Properties predicted by machine learning for possibly hypothetical materials (not simulated directly):

Crystal, Space group, System, Functional, Remark, Result
Ca5Tb4Ag4, I4/m, -, ML-r²SCAN, -, reflectivity at 450 nm 54.9 %
Ca2ScBiO6, P21/c, -, ML-r2SCAN+U, -, estimated volume deformation potential of the minimum direct band gap -5.82 eV
U2TiSi9Ni21, R3, -, ML-r²SCAN, -, bulk/shear modulus ratio 2.66
Zr2Zn6Ru9Se, I-42m, -, ML-r²SCAN, -, imaginary part of the dielectric constant due to interband transitions at 0.75 eV 49.6
Li4Sr3Zr2N6, C2/m, (11-1) surface, ML-r²SCAN, -, estimated surface bandgap Eg 1.10 eV
Ni2CoSi, F-43m, -, ML-r²SCAN, -, C11 278 GPa
SrMnF4, I4/mcm, -, ML-r2SCAN+U and HSE06, -, ε_ionic 7.4
KLuMg6S8, P-3m1, -, ML-HSE06, -, index of refraction 2.02
I4/mcm Ta2B(101) on C2/m Ga4GeO8(001), -, -, ML-r2SCAN+rVV10 with HSE06 band edges, this method failed a lab check, Schottky barrier to the valence band 3.69 eV
Na3PtW3O9N, P213, -, ML-r2SCAN+U, -, Debye temperature 260 K
PdTaF6, C2/m, -, ML-r2SCAN+rVV10, -, highest long-wavelength LO phonon frequency ωLO 712 cm⁻¹
CaIn2Sb, P4/mmm, -, ML-r2SCAN+rVV10, -, ε″(633 nm) 18.3
Co3Ni, Fm-3m, -, ML-r²SCAN, -, −ε′/ε″ (633 nm) 0.47
Mn6TlSbO16, Imm2, (110)-oriented surface, ML-r²SCAN, -, tensile surface stress τ averaged over in-plane directions 0.81 N/m
C20H14BN, P21, -, ML-r2SCAN+rVV10, -, splitting of the top two valence bands 0.002 eV
Ca8AgY2, C2/m, -, ML-r²SCAN, -, hyperbolic bandwidth 0.000 eV